Values estimated by a neural network:

[ML-r2SCAN meta-GGA] Al4Pd7Ga6 [Im-3m]: mean interband ε2 from 800 to 2500 nm = 37.1
[ML-r2SCAN meta-GGA] Rh₄IrTi₅ [P4/mmm]: mean interband ε2 from 800 to 2500 nm = 28.8
[ML-r2SCAN meta-GGA] Os₅Mo₂P [Pbam]: mean interband ε2 from 800 to 2500 nm = 52.8
[ML-r2SCAN meta-GGA] YCu2Nb4 [I4/mmm]: mean interband ε2 from 800 to 2500 nm = 50.0
[ML-r²SCAN+rVV10] Ta₆LiTe₃S₉ [R3̄]: mean interband ε2 from 800 to 2500 nm = 6.2
[ML-r2SCAN meta-GGA] Zr₈P₃OSe₄ [R3̄m]: mean interband ε2 from 800 to 2500 nm = 32.1
[ML-r²SCAN+rVV10] TaSeS [R-3m]: mean interband ε2 from 800 to 2500 nm = 8.4
[ML-r2SCAN meta-GGA] GaNbMn₂ [P4/mmm]: mean interband ε2 from 800 to 2500 nm = 28.5
[ML-r2SCAN meta-GGA] YMg4ScAl4Pd2 [Cmcm]: mean interband ε2 from 800 to 2500 nm = 43.9
[ML-r2SCAN meta-GGA] InCuTa [I4mm]: mean interband ε2 from 800 to 2500 nm = 23.8
[ML-r2SCAN meta-GGA] Al₃Ca₄ [R3̄m]: mean interband ε2 from 800 to 2500 nm = 32.6
[ML-r2SCAN meta-GGA] AlGa₄Ba₄ [P4₂/n]: mean interband ε2 from 800 to 2500 nm = 25.3